Estimates for ideal, clean interfaces

At the ML-r²SCAN+rVV10 level, Pnnm CuSe2(010) on R-3c Ba3W2O9(01-12) (remark: this method failed a lab check: work of separation) shows a work of separation (WoS) of 0.3 J m-2.

At the ML-r²SCAN+rVV10 level, Fm-3m CoSi2(111) on top of Fm-3m Ca(100) shows a work of separation (WoS) of 2.52 J m-2.

At the ML-r²SCAN+rVV10 level, P4/mmm FePt(100) on top of Fm-3m RbCl(110) (remark: this method failed a lab check: work of separation) shows a work of separation (WoS) of 0.67 J m-2.

According to ML-r²SCAN+rVV10, Sc(0001)/NbN(001) (rock salt type) (remark: this method has passed no lab check, and failed one on pairs that react) has an interfacial cleavage energy of 3.19 J m-2.